Surrogate-model predictions for possibly hypothetical materials:

Within ML-DFT-r2SCAN, ZrTl2PdI2Cl6 (space group #225) is found to have a r2SCAN high-frequency relative permittivity of 4.84.

Within ML-DFT-r2SCAN, Al4In3Ga2S15 (space group #139) is found to have a formation energy of -0.86 eV/atom.

hexagonal perovskite Ba5Nb4O15 (0001) on monoclinic Ga2S3 (010) was studied in ML-r²SCAN+rVV10 (remark: this method failed a lab check), where its work per unit area to separate the interface into two free surfaces equals 0.60 J/m2.

La5Ga4Pt4 (space group #87) was studied in ML-DFT-r2SCAN, where its formation energy equals -1.04 eV/atom.